AgHf2O8Rb3 (P-3m1); ML-HSE06; predicted band-gap energy 2.64 eV
Rh2O3(II)-type indium oxide, (001)-oriented surface, from the bulk band edges; ML-r2SCAN; VBM depth below vacuum 7.08 eV
amorphous Al62Si33Ca5 oxide; ML-r2SCAN (remark: a learned potential made the glass); static dielectric constant ε0 6.94
Mg4Te3S (Pmn21), Li on Mg's site; ML-r2SCAN+rVV10 with HSE06 band edges (remark: further charges may be stable); acceptor ionization energy (0/-) 0.86 eV